Estimates from a network trained on simulations for known or invented materials (not first-principles results)

Compound & Space group & Theory & Phonon contribution to the Helmholtz free energy (T = 200 K) [meV atom⁻¹] \\
\hline
Mg2Al2NiRu2Au & No. 166 & ML-r²SCAN & 24.4 \\
Cr2WS6 & P42/mnm & ML-r²SCAN+U & 33.8 \\
ordered Al0.5Ga0.5F3 & No. 148 & ML-r²SCAN & 56.9 \\
NZP-type KZr2(PO4)3 & - & ML-r²SCAN & 75.9 \\